Provenance: each value below was estimated by a machine-learned model emulating the named method, and none was calculated or measured. Some random noise has been added.

For the nearest-neighbour pair of one Be atom in place of a host Si atom and the Cu_Si substitutional defect in Si (Fd-3m), we find the estimated HSE06 neutral complex binding energy to be 0.81 eV.
The estimated HSE06 result for the binding energy (separated minus paired, all defects neutral) of germanium containing a single Ti interstitial and an extra Cr atom between lattice sites as nearest neighbours is 1.8 eV.
For the 1NN complex of Zr substituting for Ge with a single Ag interstitial in SiGe (F-43m), we find the estimated HSE06 pair binding energy (energy of the isolated neutral defects minus that of the neutral pair) to be about 2.3 eV.
The short answer is that the estimated HSE06 stepwise interstitial binding energy for the GaV cluster in Ge with F at an interstitial site attached (remark: all defects neutral) is about 2.3 eV.
For a system consisting of the Ru_i defect and W on a host lattice site side by side in germanium, the estimated HSE06 complex binding energy (sum of the two neutral formation energies minus that of the neutral pair) is 2.1 eV.
The estimated HSE06 prediction for the total neutral-cluster binding energy of the vacancy-dopant cluster Ga2C2V in Ge is 1.1 eV.
[estimated HSE06] The capture energy (drop in energy on adding one neutral interstitial to the neutral cluster) for a monovacancy with one B substituted in its first shell in Ge (Fd-3m) with a single Zr interstitial attached is about 3.76 eV.
The estimated HSE06 binding energy (energy released when two neutral defects form a neutral pair) for the 1NN complex of Se substituting for Ge with S occupying one Ge site in Ge is 1.90 eV.
Evaluating the neutral-interstitial binding energy for Ti at an interstitial site added to a vacant site bordered by three Zn in substitutional positions in Ge with estimated HSE06 gives 1.8 eV.
Our estimated HSE06 estimate of the defect-defect binding energy for Ge with Na on the Ge sublattice sitting right next to Sn on a host lattice site (remark: all defects neutral) is about 0.83 eV.
Estimated HSE06 interstitial detachment energy (cost of moving the added interstitial far from the cluster, all species neutral) for the complex formed when an interstitial Mo atom joins the vacancy-centred Sn2V cluster in silicon: 2.26 eV.
Density functional theory with estimated HSE06 puts the neutral binding energy (referenced to the two isolated neutral defects, positive if pairing is favoured) for Mn on the Si sublattice as a nearest neighbour of Zn substituting for Si in silicon at about 0.7 eV.
Using estimated HSE06, we find that the binding energy (cost of moving the two defects far apart, all species neutral) for substitutional Al on the Si site and the Si vacancy side by side in SiGe, ordered as zinc blende (the real alloy is random) is -0.1 eV.
System: substitutional Y on the Si site and N occupying one Si site in adjacent positions in the SiGe, ordered as zinc blende (the real alloy is random) lattice; functional: estimated HSE06; neutral binding energy (referenced to the two isolated neutral defects, positive if pairing is favoured): about 1.32 eV.
Here the binding energy for the B_Si substitutional defect with the Sr_Ge substitutional defect as its nearest neighbour in SiGe (remark: all defects neutral) is given by estimated HSE06 as 0.6 eV.
Density functional theory with estimated HSE06 puts the binding energy of the added interstitial for interstitial vanadium trapped by a complex of one vacancy and four Si on adjoining lattice sites in germanium (remark: all defects neutral) at 3.75 eV.
We report the estimated HSE06 binding energy (neutral pair relative to its separate neutral parts, positive if bound) for the Hf-on-Ge substitution and the Sc_i defect side by side in SiGe, ordered as zinc blende (the real alloy is random) as about 1.41 eV.
